{"compound": "MgBaV(PO4)2F2", "space_group": "P-1", "method": "ML-r2SCAN+U", "zero-point energy (ZPE) [meV atom⁻¹]": 83}